Please note that all values here are machine-learned estimates of the indicated method's results, not actual calculations or measurements. Some random noise has been added.

ML-estimated HSE06 puts the defect binding energy (pair and separate parts all uncharged, positive means bound) for HfO2 (P21/c) with Te occupying one O site sitting right next to Ag at an interstitial site at 0.1 eV.
The ML-estimated HSE06 number for the pair dissociation energy (energy needed to split the neutral pair into isolated neutral defects) of an interstitial N atom in the first coordination shell of one Re atom in place of a host B atom in cubic BN is about 1.62 eV.
According to ML-estimated HSE06, the pairwise binding energy for the nearest-neighbour configuration of Be at a site normally held by La and an extra Ti atom between lattice sites in hexagonal La2O3 (remark: all defects neutral) equals about 6.6 eV.
The table lists the ML-estimated HSE06 pair stabilization energy (energy saved by combining two neutral defects into a neutral complex) for monolayer WSe2 containing the Ti-on-W substitution and a single Mo adatom as nearest neighbours as 2.4 eV.
Entry for the nearest-neighbour configuration of the B_i defect and a single Au interstitial in monoclinic HfO2 (remark: all defects neutral): ML-estimated HSE06 pair binding energy = 2.5 eV.
Applied to the nearest-neighbour pair of Sb substituting for Mo and an added Zr atom on top of the layer in monolayer MoTe2, ML-estimated HSE06 gives the pair binding energy (energy of the isolated neutral defects minus that of the neutral pair) as about 2.4 eV.
For the defect-pair binding energy (all species neutral, positive for attraction) of a pair of adjacent defects in ZnO (P63mc) comprising the Mo_i defect and Bi on the Zn sublattice, ML-estimated HSE06 yields 1.1 eV.
Entry for one H atom in place of a host N atom directly beside Si on the N sublattice in wurtzite GaN: ML-estimated HSE06 pair binding energy (energy of the isolated neutral defects minus that of the neutral pair) = 1.66 eV.
This section concerns the 1NN complex of W at an interstitial site with the Ru_i defect in ZrO2 (P21/c), whose neutral-pair binding energy (positive when the pair is more stable than its separate neutral parts) in ML-estimated HSE06 is 1.0 eV.
The ML-estimated HSE06 result for the pair binding energy of an interstitial Nb atom next to a single Al interstitial in bulk hexagonal BN (remark: all defects neutral) is 2.7 eV.
Result for the nearest-neighbour pair of one As atom in place of a host O atom and an interstitial F atom in rock-salt MgO (remark: all defects neutral), ML-estimated HSE06 level, binding energy: about 0.61 eV.
For a system consisting of the nearest-neighbour pair of a single Na interstitial and a single Na atom replacing Si in Si3N4, the ML-estimated HSE06 binding energy (neutral pair relative to its separate neutral parts, positive if bound) is about 5.3 eV.
With ML-estimated HSE06, the binding energy (neutral pair relative to its separate neutral parts, positive if bound) for the nearest-neighbour pair of one H atom in an interstitial position and W at an interstitial site in crystalline InGaZnO4, with Ga and Zn ordered in rows is about 1.0 eV.
As for the Si_N substitutional defect next to the As-on-Al substitution in AlN (P63mc), the pair binding energy (energy of the isolated neutral defects minus that of the neutral pair) with ML-estimated HSE06 comes out at 5.18 eV.
For zircon, ZrSiO4 in which the Zr monovacancy has captured an interstitial Ni atom, we find the ML-estimated HSE06 neutral-pair binding energy to be about 9.77 eV.
Method: ML-estimated HSE06; property: association energy (energy released on pairing, with all species neutral); structure: Ca substituting for Ti immediately neighbouring H on the O sublattice in anatase TiO2; value: 1.1 eV.
For Mn on the La sublattice directly beside a single Ru interstitial in hexagonal La2O3, ML-estimated HSE06 gives the pair binding energy (energy of the isolated neutral defects minus that of the neutral pair) as about 2.41 eV.
